{"formula": "LaInAu2O4", "sg": "I-42d", "case": "(101) surface", "xc": "ML-r²SCAN+rVV10", "surface energy σ [J/m²]": 0.9}